Calculated results with some random noise added

Within approximate HSE06 hybrid DFT, Be on Ga's site next to N on O's site in β-Ga2O3 (C2/m) (remark: Be_Ga–N_O(+4) has rearranged away from the named sites; Be_Ga–N_O(+4) may not be converged; the host may rearrange around Be_Ga–N_O(+3); the host may rearrange around Be_Ga–N_O(+4)) is found to have a transition level (4+/3+) above E_v of 1.66 eV.
The indium–indium complex (InSn–InSn) in romarchite (SnO) was studied in approximate HSE06 hybrid DFT, where its binding energy of the complex (In_{Sn} (q = -1) + In_{Sn} (q = -1) + 2 h⁺ → (In_{Sn}–In_{Sn}) (q = 0), positive if bound) equals 0.35 eV.